Neither calculated nor measured, every value below is a machine-learned model's estimate of what the named method would find. Some random noise has been added.

Question: For interstitial S trapped by the vacancy-centred B3V cluster in diamond cubic Si (Fd-3m), what is the interstitial detachment energy (cost of moving the added interstitial far from the cluster, all species neutral) in estimated HSE? Answer: about 5.7 eV.
Method: estimated HSE; property: binding energy (positive if they attract) (between neutral defects); structure: the W_Si–Al_Ge center in zinc-blende SiGe (ordered alloy structure); value: about 0.11 eV.
The value we adopt for the estimated HSE pair binding energy (neutral pair from neutral constituents, energy released on pairing) of a defect pair of a substitutional As dopant and a substitutional As dopant in α-Ge is 0.3 eV.
We consider one Na atom in an interstitial position at the junction of Sc and SiGe(100) (remark: an idealized interface), for which the estimated r²SCAN segregation energy (dopant energy at the best interface site minus that inside the semiconductor) is -1.53 eV.
The total vacancy-dopant binding energy that estimated HSE assigns to the As3GeV complex in diamond cubic Si (remark: all defects neutral) is 5.82 eV.
The estimated HSE prediction for the overall cluster binding energy (all species neutral, positive when more stable than the fully separated parts) of a dopant-vacancy complex of composition In3SeV in diamond cubic elemental silicon (Fd-3m, No. 227) is 7.5 eV.
With the estimated r²SCAN functional, the work of adhesion (energy per area to part the interface into relaxed surfaces, leaving the impurity where the energy is lower) for the Co(0001)/ZrSiO$_4$(100) (zircon type) interface after the addition of O at a dose of 6.3e14 cm^-2 (remark: not checked against measurements) works out to about 0.31 J m-2.
Evaluating the segregation energy (best interface site versus semiconductor bulk, negative values favour pile-up) for Au at an interstitial site sitting between the VRh (relaxed from COD 1523175) film and the Si(100) surface (remark: an idealized interface) with estimated r²SCAN gives -2.6 eV.
The value we adopt for the estimated r²SCAN interfacial segregation energy (energy at the preferred interface site, taking the semiconductor interior as zero) of an interface between HfN and Si(111) containing one Ni atom in an interstitial position (remark: an idealized interface) is -1.2 eV.
Entry for the W(110)/C-ended W$_2$C(110) (ζ-Fe2N type) interface after the addition of 6.3 atoms/nm² of B (remark: not checked against measurements): estimated r²SCAN impurity-modified work of separation = 3.5 J m-2.
The estimated HSE functional places the pair binding energy (energy released on pairing) for neutral pair from neutral constituents for the manganese-iron pair (Mn_i–Fe_Ge) in zinc blende Si0.5Ge0.5 (alloy with ordered site occupancy) at about 1.8 eV.
Evaluating the relaxed work of adhesion for an interface holding 13.8 Al atoms per square nanometre between Co(0001) and Ti-ended PbTiO$_3$(100) (tetragonal perovskite type) (remark: not checked against measurements) with estimated r²SCAN gives about 1.3 J m-2.
What does estimated r²SCAN give for the interface segregation energy of a single O interstitial at the plane of contact between CuSe$_2$ (relaxed from COD 4105298) and Si(100) (remark: an idealized interface)? about -0.4 eV.
With exchange and correlation described by estimated HSE, the binding energy of the complex (positive if bound) for neutral pair from neutral constituents for the Fe_Ga-H_i complex in GaP is 1.3 eV.
In the estimated r²SCAN description of Zn(0001)/W$_2$C(101) (ζ-Fe2N type) with a sheet density of 1.3e15 O atoms per cm² between film and substrate (remark: not checked against measurements), the work of separation is 0.53 J m-2.
The short answer is that the estimated HSE association energy for neutral defects (positive means attraction) for a palladium interstitial adjacent to an oxygen vacancy in rutile germanium dioxide is 4.33 eV.
